Machine-learning estimates, not calculations

crystal & method & remark & ideal work of separation [J m⁻²] \\
\hline
P6222 TaGe2(0001) on Cmce Ga(111) & ML-predicted r2SCAN+rVV10 & - & 2.07 \\
Pm-3n Cr3Si(100) on Fm-3m Th(100) & ML-predicted r2SCAN+rVV10 & - & 3.44 \\
tetragonal dicobalt boride (101)/orthorhombic iridium monosilicide (101) stack & ML-predicted r2SCAN+rVV10 & - & 3.89 \\
tetragonal Nb3B2(100)/hexagonal InGaO3(10-10) stack & ML-predicted r2SCAN+rVV10 & this method failed a lab check: work of separation & 2.83 \\
hafnium(0001) on magnesium tungstate (−111) & ML-predicted r2SCAN+rVV10 & this method failed a lab check: a work of adhesion's change between two substrates & 2.94 \\
rhombohedral antimony triiodide (0001)/monoclinic lutetium niobate (22-1) stack & ML-predicted r2SCAN+rVV10 & - & 0.35 \\
P63mc CdSe(10-10) on P42/ncm AuBr(001) & ML-predicted r2SCAN+rVV10 & - & 0.23 \\
P63/mmc Ru2B3(10-12) on P42/mnm MnF2(100) & ML-predicted r2SCAN+rVV10 & this method failed a lab check: work of separation & 1.11 \\
monoclinic tantalum triselenide (001)/pyrite-type palladium diarsenide (110) stack & ML-predicted r2SCAN+rVV10 & - & 0.67 \\
hexagonal SrPd5(10-10)/cubic YbHg(100) stack & ML-predicted r2SCAN+rVV10 & - & 3.71 \\
Fm-3m NiSi2(111) on Pm-3n V3Ge(111) & ML-predicted r2SCAN+rVV10 & - & 4.1 \\
nickel monoaluminide (110) on hafnium silicate (100) & ML-predicted r2SCAN+rVV10 & this method failed a lab check: a work of adhesion's change between two substrates & 0.82 \\
orthorhombic platinum monogermanide (001)/tetragonal Zr3Te(100) stack & ML-predicted r2SCAN+rVV10 & - & 3.03 \\
orthorhombic Ag3Sn(001)/orthorhombic AgCu2PS4(110) stack & ML-predicted r2SCAN+rVV10 & this method failed a lab check: work of separation & 0.64 \\
monoclinic Co2Al9(101)/hexagonal tungsten diboride (0001) stack & ML-predicted r2SCAN+rVV10 & - & 4.74 \\
tetragonal tribarium silicate (112)/orthorhombic barium metaniobate (010) stack & ML-predicted r2SCAN+rVV10 & - & 0.69 \\
rhombohedral magnesium titanate (0001)/trigonal gallium phosphate (0001) stack & ML-predicted r2SCAN+rVV10 & - & 3.01 \\
hexagonal Zr5Si3(0001)/body-centered cubic tantalum(110) stack & ML-predicted r2SCAN+rVV10 & - & 4.18 \\
R3c ZnSnO3(11-20) on Fm-3m LiBr(110) & ML-predicted r2SCAN+rVV10 & - & 0.92 \\
cubic LaPd3(100)/hexagonal Mn5Ge3(10-10) stack & ML-predicted r2SCAN+rVV10 & - & 3.06 \\
rhombohedral nickel bromide (0001)/hexagonal cadmium selenide (10-10) stack & ML-predicted r2SCAN+rVV10 & - & 0.21 \\
orthorhombic scandium monosilicide (010)/hexagonal tungsten mononitride (10-10) stack & ML-predicted r2SCAN+rVV10 & - & 2.35 \\
face-centered cubic aluminum(111)/orthorhombic osmium diphosphide (001) stack & ML-predicted r2SCAN+rVV10 & this method failed a lab check: work of separation & 2.9 \\
Pm-3m ScPd3(111) on R-3c CaCO3(10-14) & ML-predicted r2SCAN+rVV10 & this method failed a lab check: work of separation & 0.99 \\